Crystal	Symmetry	System	Functional	Remark	Transition level above valence band (+1/0) [eV]
Y2SiSnTe3S4	P1	Te vacancy	ML-HSE06	further charges may be stable	0.54
MgZnAs2	P212121	As vacancy	ML-HSE06	further charges may be stable	0.70
UC4S7	Pmn2_1, no. 31	S on the C site (SC)	ML-HSE06	further charges may be stable	0.51
RbBaHgAs	F-43m, no. 216	In substitutional on Ba (InBa)	ML-HSE06	further charges may be stable	0.55
InAlSb2	I-42d, no. 122	Sn substitutional on In (SnIn)	ML-HSE06	further charges may be stable	1.25
ZnAlGaO4	Cmcm	Al on Zn's site	ML-HSE06	further charges may be stable	4.18
MgThN2	Pnma	N vacancy	ML-r2SCAN with HSE06 band edges	further charges may be stable	1.98
Zr6In3Sb3Pd4Pt2	I-42d, no. 122	Zr vacancy (VZr)	ML-r2SCAN with HSE06 band edges	further charges may be stable	0.17
ZnS	F-43m, no. 216	S vacancy (VS)	ML-HSE06	further charges may be stable	1.70
C32H26N2O12	P-1, no. 2	O vacancy (VO)	ML-r2SCAN with HSE06 band edges	further charges may be stable	0.42
Cd3TiO5	P4/nmm	interstitial Ti	ML-r2SCAN with HSE06 band edges	further charges may be stable	2.50
Cs2GeO3	P2_12_12_1, no. 19	Cl substitutional on O (ClO)	ML-HSE06	further charges may be stable	3.46
LuBi3O6	P31c, no. 159	Bi self-interstitial (Bi_i)	ML-r2SCAN with HSE06 band edges	further charges may be stable	2.47
Zn3Os7C22I14O26	Cm, no. 8	O self-interstitial (O_i)	ML-r2SCAN with HSE06 band edges	further charges may be stable	0.35
Ba3Si2As4	C2/c, no. 15	Ge substitutional on As (GeAs)	ML-r2SCAN+rVV10 with HSE06 band edges	further charges may be stable	0.24
ScInO3	R-3, no. 148	O vacancy (VO)	ML-r2SCAN with HSE06 band edges	further charges may be stable	2.92
rhombohedral ErOF	-	Cl substitutional on O (ClO)	ML-HSE06	further charges may be stable; 4f levels left out	5.85
MgS	Fm-3m, no. 225	Se substitutional on S (SeS)	ML-r2SCAN with HSE06 band edges	further charges may be stable	0.20
Cu3TaTe4	P-43m, no. 215	Mo substitutional on Ta (MoTa)	ML-HSE06	further charges may be stable	0.76
In3AsSe6	P-1, no. 2	Be substitutional on Se (BeSe)	ML-HSE06	further charges may be stable	1.01
Be5SeS4	I-4m2, no. 119	S on the Be site (SBe)	ML-r2SCAN+rVV10 with HSE06 band edges	further charges may be stable	0.83
Ag3TaS4	P-43m	W on Ta's site	ML-r2SCAN+rVV10 with HSE06 band edges	further charges may be stable	1.23
CaMgGe	Pnma, no. 62	Th substitutional on Ca (ThCa)	ML-r2SCAN with HSE06 band edges	further charges may be stable	0.25
BaWO4	P21/c	interstitial Zn	ML-HSE06	further charges may be stable	4.10
Ca5Sn2P6	Pbam	Sn on Ca's site	ML-HSE06	further charges may be stable	0.54
PtSeS	P2_1/c, no. 14	H interstitial (H_i)	ML-DD-RSH-CAM	further charges may be stable	0.98
Zn8Se7S	F-43m, no. 216	Al substitutional on Zn (AlZn)	ML-HSE06	further charges may be stable	2.45
Cd3BeSe4	P-43m	Cd on Se's site	ML-r2SCAN with HSE06 band edges	further charges may be stable	1.58
Zr3SiO8	I-42m	P on Si's site	ML-r2SCAN with HSE06 band edges	further charges may be stable	4.94
Ba4In2O2Se5	P4/mbm, no. 127	Sn substitutional on In (SnIn)	ML-r2SCAN+rVV10 with HSE06 band edges	further charges may be stable	1.79
AgMgVO4	Pnma	La on Ag's site	ML-r2SCAN with HSE06 band edges	further charges may be stable	2.94
YScH2O2	P-4m2, no. 115	Pm substitutional on Y (PmY)	ML-HSE06	further charges may be stable; 4f levels left out	0.36